A fitted model's guesses for possibly hypothetical materials (not simulated directly)

Within ML-r2SCAN, Sr4ErSi2 (Pnma) (remark: 4f levels left out) is found to have an estimated bandgap energy of 0.0 eV.

Cu3PdSe4 (I-42m, tetragonal) was studied in ML-r2SCAN, where its estimated bandgap energy equals 0.0 eV.